crystal; space group; functional; electron effective mass [m_0]
monoclinic Cs₂Rb₃TlF₆; #3; ML-r2SCAN meta-GGA; 1.14